* triclinic C20H34P4O18U2 [P-1, triclinic]: ML-r²SCAN+rVV10 shifted to the HSE06 gap long-wavelength birefringence 0.15
* monoclinic K5TlI6 [C2/m, monoclinic]: ML-r²SCAN shifted to the HSE06 gap + SOC long-wavelength birefringence 0.0019
* ZnLa2ZrO6 [R3]: ML-r²SCAN shifted to the HSE06 gap long-wavelength birefringence 0.06
* C7H5F2N3 [P-1]: ML-r²SCAN+rVV10 shifted to the HSE06 gap long-wavelength birefringence 0.5